# Values estimated by a neural network for real and hypothetical materials (not first-principles results)

crystal, symmetry, method, result
InAlF6, C2/m, ML-r2SCAN+U+rVV10, hole effective mass mh* 4.8 m₀
monoclinic Mo₄Te₃, "C2/m, no. 12", ML-DFT-PBEsol, electron-phonon resistivity at 300 K 135 uOhm cm
monoclinic Mg₂CdN₂, "C2/m, no. 12", ML-DFT-HSE06, predicted electronic band gap 1.19 eV
perovskite yttrium scandate, -, "ML-r2SCAN, quasi-harmonic to first order", r²SCAN orientation-averaged coefficient of linear thermal expansion at 300 K 7.6 ppm/K